Properties predicted by machine learning (not calculations)

BaSO4 [P-1] was studied in ML-r²SCAN+rVV10, where its constant-volume specific heat capacity at 298 K equals 0.433 kJ/(kg K). Rb2ThBrCl5 [I4mm] was studied in ML-r²SCAN+rVV10, where its constant-volume specific heat capacity at 298 K equals 0.326 kJ/(kg K). Zn2(AsO4)(OH) [P-1] was studied in ML-r²SCAN, where its constant-volume specific heat capacity at 298 K equals 0.546 kJ/(kg K). Ca6InGa2Se12 [F-43m] was studied in ML-r²SCAN+rVV10, where its constant-volume specific heat capacity at 298 K equals 0.348 kJ/(kg K). Within ML-r²SCAN+rVV10, Ca5HgO6 [C2/m] is found to have a constant-volume specific heat capacity at 298 K of 0.507 kJ/(kg K). Within ML-r²SCAN, Ca2VIrO8 [Cmmm] is found to have a constant-volume specific heat capacity at 298 K of 0.505 kJ/(kg K). K3Zr4Si2I3O18 [P21/m] was studied in ML-r²SCAN, where its constant-volume specific heat capacity at 298 K equals 0.475 kJ/(kg K). RbCaTaS4 [P21/m] was studied in ML-r²SCAN+rVV10, where its constant-volume specific heat capacity at 298 K equals 0.366 kJ/(kg K). Within ML-r²SCAN+rVV10, BaBi2S4 [R-3m] is found to have a constant-volume specific heat capacity at 298 K of 0.243 kJ/(kg K). Within ML-r²SCAN+rVV10, C15H18N2O4 [P-1] is found to have a constant-volume specific heat capacity at 298 K of 1.18 kJ/(kg K). Within ML-r²SCAN, Tb32ScMo7 [Pnnm] is found to have a constant-volume specific heat capacity at 298 K of 0.163 kJ/(kg K). Within ML-r²SCAN, Rb9Mn3C7O18 [F222] is found to have a constant-volume specific heat capacity at 298 K of 0.511 kJ/(kg K). RuO(AsO4) [C2/c] was studied in ML-r²SCAN, where its constant-volume specific heat capacity at 298 K equals 0.484 kJ/(kg K). NaNbF6 [R-3] was studied in ML-r²SCAN, where its constant-volume specific heat capacity at 298 K equals 0.725 kJ/(kg K). BeCr2S4 [P4/nmm] was studied in ML-r²SCAN, where its constant-volume specific heat capacity at 298 K equals 0.611 kJ/(kg K). CeIrO3 [P21/c] was studied in ML-r²SCAN+U, where its constant-volume specific heat capacity at 298 K equals 0.267 kJ/(kg K). Sr4AlPdRhO9 [C2] was studied in ML-r²SCAN, where its constant-volume specific heat capacity at 298 K equals 0.439 kJ/(kg K). Lu2As2O7 [Fd-3m] was studied in ML-r²SCAN+U, where its constant-volume specific heat capacity at 298 K equals 0.347 kJ/(kg K). Sr3Li8CaGe4S16 [I-42m] was studied in ML-r²SCAN, where its constant-volume specific heat capacity at 298 K equals 0.617 kJ/(kg K). Within ML-r²SCAN, LiAlP2S6 [I-4m2] is found to have a constant-volume specific heat capacity at 298 K of 0.728 kJ/(kg K). Within ML-r²SCAN+rVV10, Ca4OCl6 [P63mc] is found to have a constant-volume specific heat capacity at 298 K of 0.647 kJ/(kg K). Within ML-r²SCAN+U, Rb2MnMo3O11 [R-3c] is found to have a constant-volume specific heat capacity at 298 K of 0.475 kJ/(kg K). Within ML-r²SCAN, Ac2Y4Ge6O21 [C2/m] is found to have a constant-volume specific heat capacity at 298 K of 0.393 kJ/(kg K). Within ML-r²SCAN+rVV10, CdSnSbAs [Cc] is found to have a constant-volume specific heat capacity at 298 K of 0.224 kJ/(kg K).